Rough figures, taken from calculations and perturbed at random

According to approximate HSE06, the carbon-zirconium pair (C(O)–Zr(Hf)) in monoclinic HfO₂ has a binding energy (C(O) (q = +4) + Zr(Hf) (q = 0) → (C(O)–Zr(Hf)) (q = +4), positive = bound) of 0.22 eV.